Surrogate-model predictions

We ran surrogate HSE06 on a Ga_Zr substitution paired with a silicon atom occupying a zirconium site in Hf0.5Zr0.5O2 in hafnia's polar orthorhombic form, with Hf and Zr in alternate (001) planes (remark: shallow levels aren't counted) and found that its -1/-3 level relative to the VBM is 5.19 eV. We ran ML-HSE06 on an O atom occupying a C site next to Ru replacing a C atom in 3C-SiC (remark: shallow levels aren't counted) and found that its position of the +1/0 level above the VBM is 1.86 eV. We ran surrogate HSE06 on one Nb atom in place of a host Si atom paired with C on the Si sublattice at nearest-neighbour distance in α-quartz SiO2 (P3221) (remark: shallow levels aren't counted) and found that its -1/-2 level, VBM-referenced is 7.66 eV. We ran surrogate HSE06 on Ni substituting for Al immediately neighbouring the In_Al substitutional defect in alpha-Al2O3 (R-3c) (remark: shallow levels aren't counted) and found that its E(+1/0) − E_VBM is 1.1 eV. We ran surrogate HSE06 on a single Al atom replacing Ga and the P_Ga substitutional defect on neighbouring sites in ZB GaAs (remark: shallow levels aren't counted) and found that its transition level above valence band (+1/0) is 0.82 eV.